Estimates, from a fitted model

compound | ML-estimated shear modulus [GPa]
Mg6Ge2Si 47.2
TaB1.84N0.16 213
ZnCS3 (space group R-3c) 17.9
SnHg2SiP4 (space group I-4) 36.6
NaBaF3 30.8
CoCeAs5 61
Pd6VCu 63
cobalt tetraboride (CoB4) 161